Wherever a method is named below, the value is a machine-learned estimate of what it would give, not a calculation or measurement. Some random noise has been added.

If you need the relaxed adhesion energy (work per area to split the interface, minimized over which surface keeps the impurity) for TiC (110) covered first with 2/3 ML of H and then with K (110) (remark: this method has passed no lab check, and failed one on pairs that react), ML-estimated r²SCAN+rVV10 gives 0.9 J/m².
For the PdGa (relaxed from COD 8103055)/Si (100) interface with S on a host lattice site (remark: an idealized interface), the segregation energy (final minus initial energy as the dopant leaves the semiconductor interior for the best interface site) expected from ML-estimated r2SCAN is -2.2 eV.
For the segregation energy (energy change on moving the dopant from inside the semiconductor to its most stable interface site) of Ga at a site normally held by Si at the YSb/Si (111) interface (remark: an idealized interface), ML-estimated r2SCAN yields about -1.0 eV.
[ML-estimated HSE06] The binding energy (neutral defects, > 0 is attractive) for the Bi_{Ge}-Cr_{i} complex in zinc-blende Si0.5Ge0.5 (an ordered alloy) is 0.0 eV.
ML-estimated r²SCAN+rVV10 predicts the relaxed separation energy per unit area for a layer of Sb (0001) on a substrate of LaGaO3 (120) with N at 0.60 monolayer coverage sandwiched between them (remark: this method failed a lab check: a work of adhesion's change between two substrates) to be 0.2 J/m².
Note on ScNi2Ga on Si (100) with substitutional As at the interface (remark: an idealized interface): interface segregation energy with ML-estimated r2SCAN is -1.34 eV.
In this work, the work of separation for a layer of Ir (111) on a substrate of KCl (001) with 0.67 ML of C sandwiched between them (remark: not checked against measurements) at the ML-estimated r2SCAN level is 0.2 J/m².
ML-estimated HSE06 defect-pair binding energy for a single N atom replacing Se with a single Ni adatom as its nearest neighbour in ML WSe2 (remark: all defects neutral): 2.48 eV.
The table lists the ML-estimated HSE06 capture energy (drop in energy on adding one neutral interstitial to the neutral cluster) for an interstitial Ag atom attached to a single Al2V defect in diamond cubic Si as 3.4 eV.
The value we adopt for the ML-estimated HSE06 complex binding energy for neutral defects (positive means attraction) of Ba on Ge's site next to Pt on Ge's site in diamond-cubic Ge (Fd-3m) is 1.47 eV.
For interstitial Hf at the interface between Pd2Si and Ge (111) (remark: an idealized interface), the interface segregation energy (referenced to the dopant inside the semiconductor, negative if the best interface site attracts it) expected from ML-estimated r2SCAN is -3.1 eV.
If you need the incremental interstitial binding energy for the Nb interstitial held at a monovacancy with four Mg substituted in its first shell in Ge (remark: all defects neutral), ML-estimated HSE06 gives 2.4 eV.
Estimated segregation energy (dopant energy at the best interface site minus that inside the semiconductor) for P on a host lattice site sitting between the Sn (white tin) film and the SiGe (100) surface (remark: an idealized interface) (ML-estimated r2SCAN): -0.5 eV.
